Cd3Al deposited on SiO2 by ML-DFT (r2SCAN) (remark: a learned potential made the glass; this method failed a lab check) => metal gate effective work function 3.85 eV
K10Cu15Te6Se4Br5 (R-3m, no. 166) by ML-r²SCAN+rVV10 => shear modulus of elasticity 11.4 GPa
Rb2MgZnF6 (Cmm2) by ML-r²SCAN+rVV10, averaged at 300 K => average hole effective mass 4.2 m_e
Zr3Ti9N4O5 (P-31m, no. 162) by ML-hybrid DFT (HSE06) => estimated bandgap energy 0.00 eV
a-La0.52Y0.48OxNy (N/(N+O) = 0.44) by ML-r²SCAN+rVV10 (remark: a learned potential made the glass) => energy of formation -2.65 eV/atom
Nb3N5 (011) (Cmcm, no. 63) by ML-r²SCAN+rVV10 => VBM depth below vacuum 5.98 eV
CuZnP4O12 (C2/c), at 300 K by ML-DFT (r2SCAN) => lattice contribution to thermal conductivity in the isotopically pure limit 1.63 W/mK
MgCN2 (R-3m), Se on N's site by ML-r²SCAN with HSE06 band edges (remark: further charges may be stable) => acceptor level (-/0) above Ev 3.07 eV
W3Mg deposited on ZrO2 by ML-DFT (r2SCAN) (remark: a learned potential made the glass; this method failed a lab check) => metal gate effective work function 3.62 eV
amorphous Sc2O3-doped ZrO2 (17 mol% Sc2O3) by ML-DFT (r2SCAN) (remark: a learned potential made the glass) => total dielectric constant (electronic + ionic) 23.3
Mg2Cu3Si (R-3m), (01-12) surface by ML-DFT (r2SCAN) => surface energy σ 1.41 J m⁻²
Cd3(PO4)2 (P21/c) by ML-r²SCAN+U+rVV10 => E_form -2.12 eV/atom
a-Si0.53La0.34Ta0.13OxNy (N/(N+O) = 0.2) by ML-DFT (r2SCAN) (remark: a learned potential made the glass) => estimated band gap including tail states 3.26 eV
K6Li3Al3Sb2As4 (Ibam) by ML-r²SCAN+rVV10 => E_form -0.72 eV/atom
Hg3Ti2O7 (Cmc21, no. 36), substitutional aluminum impurity at the titanium site (AlTi) by ML-hybrid DFT (HSE06) (remark: further charges may be stable) => acceptor level (-/0) above Ev 0.42 eV
Gd3Al5O12 (Ia-3d, no. 230) by ML-r²SCAN+rVV10 => effective mass of a hole (m*h) 4.8 m_e
FePtB2 (I-4m2, no. 119) by ML-r²SCAN, quasi-harmonic to first order => r²SCAN orientation-averaged coefficient of linear thermal expansion at 300 K 8.0 10⁻⁶/K
Ba3SiO5 (100) (I4/mcm, no. 140) by ML-DFT (r2SCAN) => surface energy σ 0.80 J m⁻²
film of Ca(100) [Fm-3m] on Ba3In2O6(001) [I4/mmm] by ML-r²SCAN+rVV10 with HSE06 band edges (remark: this method failed a lab check) => n-type SBH -0.48 eV
Ti15MnCo6Cu4Tc12 (P-31m, no. 162) by ML-DFT (r2SCAN) => orientation-averaged linear expansion coefficient α(300 K) 7.8 10⁻⁶/K
1L GaS contacted by VSe2 by ML-r²SCAN+rVV10 => ideal work of separation (unrelaxed) 0.26 J m⁻²
Tl(0001) on Al2O3(0001) (corundum structure) by ML-r²SCAN+rVV10 (remark: this method failed a lab check) => work of separation (WoS) 0.66 J m⁻²
ZnCdSe (Zn fraction 0.4375)/Zn0.25Cd0.625Mg0.125S heterojunction (substrate: Zn0.625Cd0.375Se(001)) by ML-HSE06 + spin-orbit coupling (remark: this method failed a lab check) => CBM of Zn0.25Cd0.625Mg0.125S relative to Zn0.4375Cd0.5625Se 0.15 eV
CaSm4O7 (C2/c, no. 15) by ML-r²SCAN, quasi-harmonic to first order => r²SCAN orientation-averaged coefficient of linear thermal expansion at 300 K 7.8 10⁻⁶/K